Surrogate-model predictions

Hf on the O site next to an extra, interstitial O atom in polar orthorhombic HfO2 in Pca21 was studied in ML-estimated HSE06, where its energy gain upon Hf_O(+2) + O_i(-2) → Hf_O–O_i(0) equals 2.5 eV.

A complex of the Be_Ca substitutional defect and the F monovacancy at nearest-neighbour separation in alpha-CaF2 was studied in surrogate HSE06, where its binding energy of the 0 complex equals 0.49 eV.

Ga on Cd's site next to Zn on Cd's site in zinc-blende CdTe was studied in ML-estimated HSE06, where its binding energy, neutral complex from neutral partners equals 0.07 eV.

The C_N-N_i pair in wurtzite GaN in P63mc was studied in ML-predicted HSE06 (remark: shallow levels aren't counted), where its E_C − ε(+2/0) equals 1.82 eV.

Within ML-estimated r2SCAN, Co in interstitial configuration in charge state +1 in rhombohedral LaAlO3 is found to have a migration barrier of 2.2 eV.

Within estimated HSE06, Ag on In's site next to Mg on In's site in zinc-blende InP is found to have a binding energy associated with Ag_In(-1) + Mg_In(-1) → Ag_In–Mg_In(-2) of -0.15 eV.

Within ML-predicted HSE06, the +1 state of Re_i in Hf0.5Zr0.5O2 in hafnia's polar orthorhombic form, with Hf and Zr in alternate (001) planes is found to have an activation energy for migration of 2.29 eV.

Interstitially diffusing As carrying total charge +3 in BeO in P63mc (wurtzite) was studied in surrogate r2SCAN, where its diffusion barrier equals 1.97 eV.

Within ML-HSE06 hybrid DFT, a substitutional arsenic impurity at the oxygen site adjacent to a vanadium interstitial defect in sapphire (Al₂O₃) (remark: shallow levels aren't counted) is found to have a transition level ε(4+/3+) measured from the VBM of 1.34 eV.

Within ML-estimated r2SCAN, vacancy-assisted Be on Zn sites (with V_Zn) carrying total charge -2 in ZnS (zinc-blende) is found to have a diffusion barrier of 1.57 eV.

Within ML-predicted HSE06, Ca on C's site next to P on C's site in diamond is found to have a complex binding energy, Ca_C(-2) + P_C(+1) → Ca_C–P_C(-1) of 1.62 eV.

Within surrogate HSE06, Y substituting Zn and migrating via a Zn vacancy in the -1 charge state in zinc-blende ZnTe is found to have a kinetic barrier to long-range diffusion of 1.54 eV.

A nearest-neighbor pair of a vacant nitrogen site and indium at a boron site in BN in F-43m was studied in surrogate HSE06 (remark: shallow levels aren't counted), where its position of the +1/0 level above the VBM equals 3.72 eV.

A nearest-neighbor pair of substitutional gallium on the silicon sublattice and carbon on the nitrogen site in Si2N2O in Cmc21 was studied in estimated HSE06, where its fixed-charge binding energy for C_N(0) + Ga_Si(0) → C_N–Ga_Si(0) equals 0.64 eV.

A nearest-neighbor pair of interstitial Li and interstitial F in alpha-quartz SiO2 in P3221 was studied in surrogate HSE06 (remark: shallow levels aren't counted), where its energy of the 0/-2 transition below the conduction band bottom equals 0.17 eV.

Within surrogate HSE06, In on Cu's site next to a vacancy of O in cuprite Cu2O is found to have a pair binding energy for a Fermi level at the conduction band's bottom of 0.42 eV.

Vacancy-mediated Re_Si (V_Si partner), q = +2 in 3C-SiC was studied in ML-predicted r2SCAN, where its migration energy equals 5.57 eV.

Within estimated HSE06, a complex of an Al_Si substitution and Zr in place of one Si atom in beta-Si3N4 in P63/m is found to have a binding energy (positive if they attract) (Al_Si(0) + Zr_Si(0) → Al_Si–Zr_Si(0)) of 0.07 eV.

Within ML-predicted HSE06, the 1NN complex of a single Hf vacancy with Mn at a site normally held by Si in hafnon (HfSiO4) is found to have a binding energy (positive if they attract) (Fermi level at the valence band's top) of -0.64 eV.

The As_Si-Ca_Si complex in diamond cubic Si in Fd-3m was studied in ML-estimated HSE06, where its neutral-state association energy equals 1.67 eV.

Within estimated HSE06, Sn substituting for Zr next to an extra, interstitial Li atom in monoclinic ZrO2 is found to have a binding energy (positive if they attract) (Sn_Zr(0) + Li_i(+1) → Sn_Zr–Li_i(+1)) of 0.22 eV.

A complex of a single Sb atom replacing Al and Li substituting for Al at nearest-neighbour separation in wurtzite AlN in P63mc was studied in ML-predicted HSE06 (remark: shallow levels aren't counted), where its +2/+1 level below the conduction band minimum equals 5.34 eV.

A La atom occupying a Zn site paired with P substituting for Ga in InGaZnO4 in P2/m (an ordered alloy) was studied in ML-HSE06, where its binding energy (positive if they attract) (La_Zn(+1) + P_Ga(0) → La_Zn–P_Ga(+1)) equals 0.38 eV.

Cd on Y moving with a neighbouring V_Y with charge -4 in YOF (rhombohedral) was studied in estimated r2SCAN, where its migration barrier equals 2.8 eV.